Estimates, from a fitted model

# ML-estimated polycrystalline bulk modulus [GPa]; ML-estimated melting point T_m [kelvins]; ML-estimated thermal conductivity [W/(m K)]; ML-estimated shear modulus [gigapascals]; ML-estimated formation enthalpy [eV/atom]
KTe$_{0.7}$O$_{0.3}$ = 16.6, 861, 0.88, 9.0, -1.14
chromium dinitride (CrN$_{2}$) = 332, 1895, 56, 255, -0.38
Pt$_{0.7}$Ir$_{0.3}$ = 301, 2023, 60, 102, 0.07
As0.06S0.94 = 10.4, 402, 1.62, 6.4, -0.02
MnHfO$_{3}$ = 170, 2146, 3.96, 77, -3.11
SmCr$_{2}$ = 81, 1416, 4.48, 26.8, 0.12
Ca$_{1.01}$Sn$_{0.2525}$Ti$_{0.7575}$Fe$_{0.01}$Si$_{0.98}$O$_{5}$ = 129, 1666, 2.66, 64, -3.18
Tm2Se7Sn2 = 43.9, 1255, 0.85, 22.0, -1.14
F = 4.01, 78.0, 2.33, 3.52, -0.22
Rb$_{3}$Sm$_{2}$H$_{9}$ = 21.4, 971, 2.25, 14.6, -0.47
LaVS4 = 52, 1398, 1.43, 20.6, -1.50
Ba$_{6}$Zn$_{3}$In$_{2}$S$_{12}$ = 47.8, 1519, 0.84, 25.2, -1.72
Y2Te3 = 39.1, 1798, 1.69, 22.4, -1.61
Sb$_{2.97}$W$_{0.03}$AgO$_{8}$ = 156, 1440, 8.5, 68, -1.39
B$_{2}$C$_{2}$Hf = 193, 2886, 43.4, 151, -0.53
BeGeP$_{2}$ = 93, 1633, 56, 67, -0.36
In$_{0.5336}$Cr$_{0.0054}$Nb$_{3}$Te$_{4}$ = 74, 1634, 1.56, 34.9, -0.52
orthorhombic SrZrTe$_{3}$ (space group Pnma, orthorhombic) = 44.4, 1480, 0.72, 21.7, -1.38
CdF$_{7}$LiZn$_{2}$ = 78, 1090, 2.26, 29.6, -2.66
holmium monoxide (HoO) = 149, 2876, 25.2, 89, -3.12
Co(ClO3)2 = 23.1, 488, 2.28, 13.8, -0.32
Ca$_{0.97}$Ba$_{0.03}$Se = 52, 2348, 7.1, 34.7, -2.31
K(RuSb$_{3}$)$_{4}$ = 94, 1322, 2.36, 46.8, -0.25
RhCaO$_{4}$ = 96, 1260, 3.98, 39.6, -1.54